1. orthorhombic TiTa₃Ni₁₂ in Fmm2, orthorhombic: ML-DFT (r2SCAN) energy of formation -0.32 eV/atom